Estimated by a model fitted to DFT

Within ML-estimated r²SCAN+rVV10, tetragonal CuAlTe₂(001) deposited on rhombohedral LiRhO₂(101̄4) is found to have an ideal work of separation (W_sep) of 0.66 J/m².

Within ML-estimated r²SCAN+rVV10, cubic Ti₂C(111) deposited on cubic Ge(111) (remark: this method failed a lab check: work of separation) is found to have an ideal work of separation (W_sep) of 3.52 J/m².

Within ML-estimated r²SCAN+rVV10, hexagonal NbSe₂(0001) deposited on tetragonal BaZrN₂(001) (remark: this method failed a lab check: work of separation) is found to have an ideal work of separation (W_sep) of 0.92 J/m².

Immm V3B4(110) on Fm-3m LaSb(100) was studied in ML-estimated r²SCAN+rVV10, where its ideal work of separation (W_sep) equals 1.84 J/m².

Within ML-estimated r²SCAN+rVV10, Pm-3m ScAl3(110) on Pnma LaInO3(001) (remark: this method failed a lab check: work of separation) is found to have an ideal work of separation (W_sep) of 3.03 J/m².

Pm-3m YMg(100) on P6/mmm TaB2(10-12) was studied in ML-estimated r²SCAN+rVV10, where its ideal work of separation (W_sep) equals 3.45 J/m².

hexagonal Zn(0001) deposited on cubic SrTe(100) was studied in ML-estimated r²SCAN+rVV10 (remark: this method failed a lab check: work of separation), where its ideal work of separation (W_sep) equals 0.58 J/m².

cubic Ir(110) deposited on monoclinic HfS₃(001) was studied in ML-estimated r²SCAN+rVV10 (remark: this method failed a lab check: work of separation), where its ideal work of separation (W_sep) equals 1.83 J/m².

orthorhombic RbO(001) deposited on cubic SrS(100) was studied in ML-estimated r²SCAN+rVV10, where its ideal work of separation (W_sep) equals 0.19 J/m².

cubic KF(100) deposited on cubic SnF₃(100) was studied in ML-estimated r²SCAN+rVV10, where its ideal work of separation (W_sep) equals 0.28 J/m².

orthorhombic Ag₃Sn(001) deposited on hexagonal Hf(101̄1) was studied in ML-estimated r²SCAN+rVV10, where its ideal work of separation (W_sep) equals 2.95 J/m².

Within ML-estimated r²SCAN+rVV10, cubic HoHg(100) deposited on cubic MgS(100) (remark: this method failed a lab check: work of separation) is found to have an ideal work of separation (W_sep) of 1.58 J/m².

orthorhombic Pd₃Te₂(110) deposited on cubic Ag(111) was studied in ML-estimated r²SCAN+rVV10, where its ideal work of separation (W_sep) equals 1.81 J/m².

rhombohedral PdCoO₂(011̄5) deposited on orthorhombic Gd₃GaO₆(110) was studied in ML-estimated r²SCAN+rVV10 (remark: this method failed a lab check: work of separation), where its ideal work of separation (W_sep) equals 2.02 J/m².

orthorhombic InPO₄(011) deposited on hexagonal AlN(112̄0) was studied in ML-estimated r²SCAN+rVV10, where its ideal work of separation (W_sep) equals 1.49 J/m².

P63/mmc Tl(0001) on Fm-3m Co(110) was studied in ML-estimated r²SCAN+rVV10, where its ideal work of separation (W_sep) equals 2.1 J/m².